Surrogate-model predictions

Task: estimate the surrogate HSE06 hybrid DFT result for F on P's site next to a vacancy of In in zinc-blende InP [F-43m] (remark: shallow levels aren't counted).
Answer: transition level above valence band (0/-1) 0.65 eV